# Approximate values from a learned model for possibly hypothetical materials

Task: estimate the ML-r²SCAN+U result for BiCoO$_3$ (C2/m).
Answer: electron effective mass 3.9 m_e

Q: What does ML-r²SCAN+rVV10 give for GeBi2As2WO12 (P321)?
A: The electron effective mass is 1.61 m_e.

Task: estimate the ML-DFT-r2SCAN result for MnO(OH)·H$_2$O (P1).
Answer: electron effective mass 2.61 m_e

Q: What does ML-DFT-r2SCAN give for rhombohedral Ba4ThO6 (#167)?
A: The electron effective mass is 1.38 m_e.

Task: estimate the ML-r²SCAN+rVV10 result for C9H20Cl2O4Ti (P-1).
Answer: electron effective mass 31 m_e

Task: estimate the ML-r²SCAN+rVV10 result for PtK$_2$Br$_6$ (I4mm).
Answer: electron effective mass 0.57 m_e

Task: estimate the ML-r²SCAN+rVV10 result for CsTmSiS4 (P212121).
Answer: electron effective mass 1.50 m_e

Q: What does ML-r²SCAN+rVV10 give for UKCs$_2$Cl$_6$ (Fm$\bar{3}$m)?
A: The electron effective mass is 1.07 m_e.

Q: What does ML-r²SCAN+rVV10 give for PaBr$_4$ (I4$_1$/amd)?
A: The electron effective mass is 13.3 m_e.

Task: estimate the ML-HSE06 with spin-orbit coupling where it matters, over all directions result for Cd2Nb2O7 (Fd-3m).
Answer: electron effective mass 0.43 m_e

Task: estimate the ML-r²SCAN+rVV10 result for C$_{13}$H$_7$CdAtO$_5$ (P$\bar{1}$).
Answer: electron effective mass 5.7 m_e

Q: What does ML-r²SCAN+rVV10 give for Hf$_2$Tb$_3$Na$_7$S$_{12}$ (R$\bar{3}$m)?
A: The electron effective mass is 0.74 m_e.

Q: What does ML-r²SCAN+rVV10 give for AgCrCs$_2$Br$_6$ (P$\bar{4}$m2)?
A: The electron effective mass is 1.02 m_e.

Q: What does ML-r²SCAN+rVV10 give for ordered K$_{0.5}$Na$_{0.5}$F (R$\bar{3}$m)?
A: The electron effective mass is 0.55 m_e.

Task: estimate the ML-DFT-r2SCAN result for CaZnPbF6 (P312).
Answer: electron effective mass 0.79 m_e

Task: estimate the ML-r²SCAN+rVV10 result for BiCeNaS$_4$ (Imma).
Answer: electron effective mass 35 m_e

Q: What does ML-HSE06 with spin-orbit coupling where it matters, over all directions give for TaCu$_2$CsS$_4$ (Ama2) (carriers: both)?
A: The electron effective mass is 2.13 m_e.

Task: estimate the ML-r²SCAN+rVV10 result for NiRb$_2$Se$_3$ (Pnma).
Answer: electron effective mass 1.78 m_e

Task: estimate the ML-DFT-r2SCAN result for Ni$_2$BaO$_4$ (Pm).
Answer: electron effective mass 4.2 m_e

Task: estimate the ML-r²SCAN+rVV10 result for AcCa$_2$CsI$_2$Cl$_6$ (Cmcm).
Answer: electron effective mass 1.23 m_e

Q: What does ML-r²SCAN+rVV10 give for La6Ga2S9O3 (P-1)?
A: The electron effective mass is 1.54 m_e.

Task: estimate the ML-r²SCAN+U+rVV10 result for AgMn$_4$Li$_3$Cs$_4$Cl$_{16}$ (Cm).
Answer: electron effective mass 2.01 m_e

Q: What does ML-DFT-r2SCAN give for TaYBaKF$_{11}$ (P4/mmm)?
A: The electron effective mass is 18.7 m_e.

Task: estimate the ML-DFT-r2SCAN result for AlK$_4$CsH$_{10}$ (P2$_1$/c).
Answer: electron effective mass 0.93 m_e